Compound; Space group; Case; Functional; Result
As4P7; C2/c; (110) facet; ML-RPBE; E_ads of OH (RPBE) 0.5 eV
MgVCo; P4/nmm; (001) surface; an ML model of the study of adsorption in HSE06+D4 (starting from r2SCAN's structures); HSE06+D4 adsorption energy of hydrogen -0.3 eV
beta-Ca3N2; -; (01-12) facet; an ML model of the study of adsorption in HSE06+D4 (starting from r2SCAN's structures); HSE06+D4 adsorption energy of hydrogen -1.0 eV
AuIn intermetallic; I-42m; (001) facet; an ML model of the study of adsorption in HSE06+D4 (starting from r2SCAN's structures); HSE06+D4 adsorption energy of hydrogen 0.1 eV